bilayer of ZrGeTe4; ML-r2SCAN+rVV10 (remark: this method failed a lab check); work of separation: 0.347 J/m²
bilayer of PbSe; ML-r2SCAN+rVV10 (remark: this method failed a lab check); work of separation: 0.359 J/m²
bilayer of Ca2C; ML-r2SCAN+rVV10 (remark: this method failed a lab check); work of separation: 0.404 J/m²
bilayer CaHBr; ML-r2SCAN+rVV10 (remark: this method failed a lab check); work of separation: 0.278 J/m²
bilayer of SrGeSe3; ML-r2SCAN+rVV10 (remark: this method failed a lab check); work of separation: 0.285 J/m²
bilayer of TiNbTe4; ML-r2SCAN+rVV10 (remark: this method failed a lab check); work of separation: 0.371 J/m²
bilayer of VSe2F2; ML-r2SCAN+rVV10 (remark: this method failed a lab check); work of separation: 0.292 J/m²
bilayer of Ni2PTe2; ML-r2SCAN+rVV10 (remark: this method failed a lab check); work of separation: 0.361 J/m²
bilayer of LuFCl; ML-r2SCAN+rVV10 (remark: this method failed a lab check); work of separation: 0.229 J/m²
bilayer TaSe2; ML-r2SCAN+rVV10 (remark: this method failed a lab check); work of separation: 0.359 J/m²
bilayer In2S5; ML-r2SCAN+rVV10 (remark: this method failed a lab check); work of separation: 0.380 J/m²
bilayer InSI; ML-r2SCAN+rVV10 (remark: this method failed a lab check); work of separation: 0.208 J/m²
bilayer of NbOsSe4; ML-r2SCAN+rVV10 (remark: this method failed a lab check); work of separation: 0.366 J/m²
bilayer Pt2SbTe2; ML-r2SCAN+rVV10 (remark: this method failed a lab check); work of separation: 0.559 J/m²
bilayer Zr3Se2; ML-r2SCAN+rVV10 (remark: this method failed a lab check); work of separation: 0.451 J/m²
bilayer of NiNBr; ML-r2SCAN+rVV10 (remark: this method failed a lab check); work of separation: 0.249 J/m²